However they are worded, all statements below give machine-learned estimates of the named method's results, not calculations or measurements. Some random noise has been added.

The table lists the ML-HSE06 pair binding energy (> 0 is attractive) for neutral pair from neutral constituents for the Zn–Pt complex (Zn_Si–Pt_Si) in zinc-blende Si0.5Ge0.5 (F-43m, alloy with ordered site occupancy) as 0.2 eV.
The stepwise interstitial binding energy for diamond-cubic germanium containing an interstitial nitrogen atom attached to a dopant-vacancy complex of composition C4V (remark: all defects neutral), according to ML-HSE06, is 3.4 eV.
The ML-HSE06 interstitial detachment energy (cost of moving the added interstitial far from the cluster, all species neutral) for an interstitial tungsten atom held at a single Te4V defect in elemental silicon is about -0.06 eV.
In ML-HSE06, the binding energy of the complex (positive = bound) for neutral pair from neutral constituents associated with a pair made of boron replacing silicon and an interstitial lithium atom in zinc-blende SiGe (F4̄3m, ordered alloy phase) is 1.4 eV.
Within the ML-HSE06 approximation, the Eb for neutral defects (isolated defects minus complex) for the Cr_Ge-B_Ge complex in zincblende Si0.5Ge0.5 (atomically ordered alloy) takes the value 0.3 eV.
The binding energy (positive if they attract) (between neutral defects) that ML-HSE06 assigns to the In-Zn pair (In_Ge–Zn_i) in zinc-blende SiGe (atomically ordered alloy) is 1.6 eV.
Estimated total neutral-cluster binding energy for the Se2Ga2V complex in diamond cubic elemental silicon (Fd-3m) (ML-HSE06): 8.1 eV.
